Estimates, from a fitted model

For each compound: ML-estimated band-gap energy [eV]; ML-estimated mean atomic volume [Å³]; ML-estimated melting point [K]; ML-estimated total thermal conductivity [W/(m K)]; ML-estimated formation enthalpy [eV per atom]
Hg7.2N0.3As4Cl6 = 1.96 26 560 0.52 -0.44
Si0.05Ge0.95 = 0.77 23 1000 15.4 -0.03
Mg0.45Ca0.55S = 4.56 21 2100 5.9 -2.14
Lu6Mn3SnO14 = 3.39 13.2 2100 3.15 -3.19
K2Hg3Se4 = 1.86 29 940 0.427 -0.67
NaY2(CO3)3F = 6.21 11.5 1300 1.73 -2.57
Cu0.635Ga0.62Ge0.3563Si0.0188S2 = 2.38 19.7 1200 1.87 -0.67
Sr2MgB2Se6 = 2.71 25 1100 1.09 -1.20
KPrC1.98Si0.02O6 = 5.81 13.2 1200 1.42 -2.40
Mn2TeSe0.8S0.2 = 2.05 25 1400 1.61 -0.67
SrMgZnN2 = 2.17 14.4 1500 3.96 -0.71
VC4OF9 = 3.23 13.1 380 1.46 -1.79
ZnS0.07Se0.93 = 2.65 23 1700 7.2 -0.88
Sr1.02Ba1.98GaP3 = 1.07 29 1500 1.01 -1.13
Ca2NbGaO6 [I4/m, No. 87] = 3.93 11.5 2100 3.30 -3.04
SrNClO3 = 4.36 15.8 870 1.54 -1.54
Ge0.99Hg0.01S2 = 3.48 25 1100 3.92 -0.42
Rb12Sc2Fe3Bi2O15 = 2.15 20 1100 0.84 -1.89
MnAgBO3 = 2.92 11.6 1300 1.97 -1.88
KSr2(PO3)5 = 7.76 13.8 1300 1.47 -2.78
Ba2ScAlCu2O7 = 1.88 13.3 1800 2.40 -2.65
Cs2AgICl2 = 3.74 37 720 0.272 -1.61
NaBiTe2O6 = 3.29 16.0 1000 0.97 -1.32
Ca0.2Sr0.8O = 5.56 16.3 2500 4.81 -3.11
BiAsTeS2 = 0.60 26 820 0.66 -0.22
Ba3BP0.95Sb0.05O3 = 2.21 22 1700 1.74 -2.52
Y4BrCl2.7N0.3O4 = 5.39 17.8 1600 2.75 -3.39
Sr3SSe1.6Te0.4 = 3.61 30 2100 3.20 -2.31
KSrPSe4 = 2.76 30 1000 0.97 -1.16
AgSb3F10 = 4.17 16.0 590 0.62 -2.19
InSb0.98P0.02 = 0.17 34 800 7.9 -0.16
TlCsTe2 = 0.83 40 840 0.452 -0.66